Within ML-DFT-r2SCAN, Sc8P3OS4 (space group R-3m) is found to have a modulus of rigidity (G) of 73 GPa. SrScGe (space group P4/nmm) was studied in ML-DFT-r2SCAN, where its modulus of rigidity (G) equals 32 GPa. Li2BaCaTa4O12 (space group Immm) was studied in ML-DFT-PBEsol, where its modulus of rigidity (G) equals 108 GPa. Within ML-DFT-r2SCAN, PrScSiO5 (space group C2/c) is found to have a modulus of rigidity (G) of 63 GPa. Within ML-DFT-r2SCAN, CaCd4S5 (space group P21/m) is found to have a modulus of rigidity (G) of 18 GPa. Cu3Zr4O4Cl4 (space group R-3m) was studied in ML-DFT-r2SCAN, where its modulus of rigidity (G) equals 19 GPa. Within ML-DFT-r2SCAN, Hf2TaNi20B6 (space group Fm-3m) is found to have a modulus of rigidity (G) of 96 GPa. Bi8Ga14TiRuO36 (space group P1) was studied in ML-DFT-r2SCAN, where its modulus of rigidity (G) equals 43 GPa. Within ML-r2SCAN+rVV10, Y6BiSb2Te3 (space group C2/m) is found to have a modulus of rigidity (G) of 38 GPa. Within ML-DFT-r2SCAN, BaNiPdSi2 (space group I-4m2) is found to have a modulus of rigidity (G) of 30 GPa. Rb3YP2S8 (space group P21) was studied in ML-r2SCAN+rVV10, where its modulus of rigidity (G) equals 10 GPa. Mg2Pd8Sb (space group C2/m) was studied in ML-DFT-r2SCAN, where its modulus of rigidity (G) equals 40 GPa. Within ML-DFT-r2SCAN, Li2In3CuIrPt8 (space group C2/m) is found to have a modulus of rigidity (G) of 65 GPa. Within ML-r2SCAN+rVV10, Sn3LaO (space group Pm-3m) is found to have a modulus of rigidity (G) of 18 GPa. Within ML-DFT-r2SCAN, NaBaBO3 (space group P21/c) is found to have a modulus of rigidity (G) of 32 GPa. SrAl3C2N (space group C2) was studied in ML-DFT-r2SCAN, where its modulus of rigidity (G) equals 95 GPa. Within ML-DFT-r2SCAN, SrCrTeO6 (space group P312) is found to have a modulus of rigidity (G) of 47 GPa. Hf2PdGa (space group P4mm) was studied in ML-DFT-PBEsol, where its modulus of rigidity (G) equals 55 GPa. Bi4Zr3O12 (space group I-43d) was studied in ML-DFT-PBEsol, where its modulus of rigidity (G) equals 37 GPa. Ba2Mn3Ni2PRh6 (space group R3m) was studied in ML-DFT-r2SCAN, where its modulus of rigidity (G) equals 43 GPa. Within ML-r2SCAN+rVV10, BaCaHg4Sb2P2 (space group P4/nmm) is found to have a modulus of rigidity (G) of 20 GPa. Sc5Co4Au (space group P4/mmm) was studied in ML-DFT-r2SCAN, where its modulus of rigidity (G) equals 59 GPa. ScPd4V (space group Cmmm) was studied in ML-DFT-r2SCAN, where its modulus of rigidity (G) equals 57 GPa. Within ML-DFT-r2SCAN, CuV2O6 (copper(II) metavanadate) (space group C2/c) is found to have a modulus of rigidity (G) of 24 GPa. Within ML-r2SCAN+rVV10, Ca4Zr3TiO12 (space group P-1) is found to have a modulus of rigidity (G) of 97 GPa. TiMnIrGe (space group F-43m) was studied in ML-DFT-r2SCAN, where its modulus of rigidity (G) equals 119 GPa. Hf2ZrOs3Pd3In3 (space group P3m1) was studied in ML-DFT-r2SCAN, where its modulus of rigidity (G) equals 59 GPa. Within ML-DFT-r2SCAN, Sc2FeN3 (space group C2/c) is found to have a modulus of rigidity (G) of 124 GPa. Within ML-DFT-r2SCAN, W2Rh3Cu (space group P4mm) is found to have a modulus of rigidity (G) of 122 GPa. Sr9Mg22Zn6Co (space group I4/mmm) was studied in ML-DFT-r2SCAN, where its modulus of rigidity (G) equals 17 GPa. Within ML-DFT-r2SCAN, Tl2BeSiS4 (space group I-42m) is found to have a modulus of rigidity (G) of 16 GPa. Zr2ScZn3 (space group R-3m) was studied in ML-DFT-r2SCAN, where its modulus of rigidity (G) equals 55 GPa.